Estimates from a network trained on simulations (not simulated directly).

ML-r²SCAN run on elemental ruthenium (space group I4/mmm), dilute Pt dopant finished: enthalpy of solution from the pure element = 0.0 eV
an ML model of a dielectric-dependent hybrid + spin-orbit coupling run on β-Al1.25Ga0.75O3/β-Ga2O3 on β-Ga2O3(−201) (remark: this method failed a lab check) finished: CBM of the second layer relative to the first layer = -1.0 eV
ML-r²SCAN+rVV10 run on P4/nmm BiOBr(001) on Fm-3m ScN(100) (remark: this method failed a lab check) finished: ideal work of separation = 0.4 J/m2
ML-r²SCAN run on SeBrF3 (space group Cmce) finished: ε∞ (r2SCAN) = 3.0
ML-r²SCAN with HSE06 band edges run on CdP4 (space group P21/c), N on P's site, in the growth that favours it most (remark: further charges may be stable) finished: defect formation energy E^f for a mid-gap Fermi level = 1.3 eV
ML-r²SCAN run on Co2PdAg2S6 (space group C2/m), T = 300 K finished: κL (isotopically pure) = 10 W/m·K
ML-r²SCAN run on MnNiAsO6 (space group P-31c) finished: modulus of elasticity in shear = 88 GPa
ML-r²SCAN+rVV10 run on Cr(110)/MgWO4(−111) (wolframite structure) interface (remark: this method failed a lab check) finished: ideal work of separation = 1.8 J/m2
ML-r²SCAN run on Ti3Sr4O10 (space group I4/mmm) finished: effective mass of holes = 2.4 m0
ML-r²SCAN+rVV10 run on amorphous Hf84Ba16 oxide (remark: a learned potential made the glass) finished: ρ = 8.6 g/cm3
ML-r²SCAN run on NaAlSi2N4 (space group Pc), (010) surface finished: surface energy γ = 1.9 J/m2
ML-r²SCAN run on Pd6CoTa (space group P4/mmm), (112) surface plane finished: surface energy γ = 1.8 J/m2